Source of all values: a machine-learned model estimating the named method's output, not calculations or measurements. Some random noise has been added.

Based on ML-predicted r²SCAN+rVV10, the relaxed interfacial work of separation for strontium molybdate (001) covered first with 5.7e14 H atoms per square centimetre and then with zinc(0001) (remark: this method failed a lab check: a work of adhesion's change between two substrates) is estimated at about 0.41 J m⁻².
We report the ML-predicted r2SCAN separation energy per unit area (after relaxation, impurity kept on the side that minimizes the energy) for the iridium(111)/molybdenum diboride (01-12) boundary decorated with 8.1 Cl atoms per square nanometre (remark: not checked against measurements) as 0.3 J m⁻².
For the antimony(0001)-on-sodium chloride (001) interface carrying 8.1e14 atoms/cm² of B (remark: this method failed a lab check: a work of adhesion's change between two substrates), the work of separation after relaxation at the ML-predicted r²SCAN+rVV10 level of theory is 0.3 J m⁻².
Based on ML-predicted r²SCAN+rVV10, the relaxed interfacial work of separation for nickel(001) in contact with rutile-structured titanium dioxide (110) across an interface containing B at 3/4 monolayer coverage (remark: this method failed a lab check: a work of adhesion's change between two substrates) is estimated at 1.74 J m⁻².
Property: relaxed separation energy per unit area; system: palladium(111) on lanthanum oxide (0001) with N at 13.1 atoms per nm² trapped beneath the film (remark: not checked against measurements); ML-predicted r2SCAN value: 0.2 J m⁻².
With exchange and correlation described by ML-predicted r2SCAN, the work of adhesion (energy per area to part the interface into relaxed surfaces, leaving the impurity where the energy is lower) for Zr-terminated zirconium diboride (0001) covered first with a sheet density of 1.2e15 S atoms per cm² and then with barium(110) (remark: not checked against measurements) is about 2.7 J m⁻².
Property: relaxed work of separation; system: an interface holding B at 5.6 atoms per nm² between nickel(111) and corundum-structured alumina(11-20) (remark: this method failed a lab check: a work of adhesion's change between two substrates); ML-predicted r²SCAN+rVV10 value: 1.63 J m⁻².
Evaluating the work of separation (relaxed separated slabs minus the joined interface, per unit area, with the impurity on its preferred side) for rhenium(0001) deposited over S at 12.4 atoms per nm² on TaN-terminated ε-TaN-structured tantalum nitride (11-21) (remark: this method has passed no lab check, and failed one on pairs that react) with ML-predicted r²SCAN+rVV10 gives about 1.8 J m⁻².
With the ML-predicted r²SCAN+rVV10 functional, the separation energy per unit area (after relaxation, impurity kept on the side that minimizes the energy) for CuPd(110) deposited over Cl at an areal density of 6.9 nm^-2 on dimolybdenum nitride (001) (remark: this method has passed no lab check, and failed one on pairs that react) works out to 0.8 J m⁻².
The ML-predicted r2SCAN functional places the work of separation after relaxation for the ruthenium(0001)-on-C-terminated tungsten carbide (0001) interface carrying H impurities at 5.5e14 cm⁻² (remark: not checked against measurements) at 4.0 J m⁻².
For reference, the ML-predicted r²SCAN+rVV10 relaxed separation work for the rhodium(111)/lanthanum phosphate (010) boundary decorated with 7.0 atoms/nm² of Al (remark: this method failed a lab check: a work of adhesion's change between two substrates) is about 1.0 J m⁻².
For the impurity-modified work of separation of titanium nitride (001) on osmium dioxide (110) with C at a dose of 5.0e14 cm^-2 where the two meet (remark: this method has passed no lab check, and failed one on pairs that react), ML-predicted r²SCAN+rVV10 yields 3.2 J m⁻².
Result for a layer of nickel(111) on a substrate of corundum-structured gallium oxide (0001) with F at 9.3 atoms per nm² sandwiched between them (remark: not checked against measurements), ML-predicted r2SCAN level, work of separation after relaxation: 0.41 J m⁻².
